# A fitted model's guesses (not first-principles results)

crystal & theory & minimum distance across the interface d$_{min}$ [angstrom] \\
\hline
In$_2$Si$_2$O$_7$ (110)/BeTe (100) stack & ML-r2SCAN+rVV10 & 1.51 \\
Pmn21 Cu2ZnSiS4(010) on P63/mmc MoSe2(0001) & ML-r2SCAN+rVV10 & 3.25 \\
Ti$_3$Al (0001)/SrCaSi (001) stack & ML-r2SCAN+rVV10 & 2.59 \\
Imm2 Cu2SnTe3(010) on P63/mmc MoSe2(0001) & ML-r2SCAN+rVV10 & 3.27 \\
MgBr$_2$ (0001)/Cu$_2$HgSiTe$_4$ (001) stack & ML-r2SCAN+rVV10 & 3.31 \\
CuAlSe$_2$ (110)/RuAl (110) stack & ML-r2SCAN+rVV10 & 2.36 \\
P42/mnm MoO2(100) on R-3m Ba2NF(10-14) & ML-r2SCAN+rVV10 & 2.66 \\
P63/mmc Co(0001) on Pbcn W2C(101) & ML-r2SCAN+rVV10 & 2.05 \\
Ba$_5$Nb$_4$O$_{15}$ (0001)/Si (110) stack, fit 2 & ML-r2SCAN+rVV10 & 3.25 \\
LaCu$_2$ (0001)/tetragonal ZrO$_2$ (101) stack, fit 2 & ML-r2SCAN+rVV10 & 2.27 \\
Mg$_3$NF$_3$ (100)/hexagonal CdSe (11$\bar{2}$0) stack & ML-r2SCAN+rVV10 & 2.38 \\
Cmcm ZrSi2(010) on R-3m GeSb2Te4(0001) & ML-r2SCAN+rVV10 & 2.85 \\
YPt$_3$ (100)/MgB$_2$ (0001) stack & ML-r2SCAN+rVV10 & 2.24 \\
Fm-3m Li2O(111) on Fm-3m Rb2SnCl6(111) & ML-r2SCAN+rVV10 & 2.63 \\
BaS (100)/cubic CdSe (110) stack & ML-r2SCAN+rVV10 & 2.60 \\
BaMoO$_3$ (100)/ZrGeO$_4$ (001) stack & ML-r2SCAN+rVV10 & 2.02 \\
ZnSiO$_3$ (110)/KNbO$_3$ (100) stack & ML-r2SCAN+rVV10 & 1.90 \\
cubic PbTiO$_3$ (100)/Ga$_2$AsP (100) [zincblende (110)] stack & ML-r2SCAN+rVV10 & 1.94 \\
V (110)/tetragonal MoO$_2$ (001) stack & ML-r2SCAN+rVV10 & 1.91 \\
NbRu (101)/Nb$_3$B$_2$ (110) stack & ML-r2SCAN+rVV10 & 2.32 \\
Pm-3m ScF3(110) on Cmc21 Bi2GeO5(100) & ML-r2SCAN+rVV10 & 2.07 \\
I-4 ZnIn2Se4(100) on Pnma SrCO3(101) & ML-r2SCAN+rVV10 & 2.62 \\
MgI$_2$ (0001)/cubic GaN (111)A stack & ML-r2SCAN+rVV10 & 2.70 \\
I-42m Cu2ZnGeSe4(001) on P21/m Bi2In4S9(101) & ML-r2SCAN+rVV10 & 2.20 \\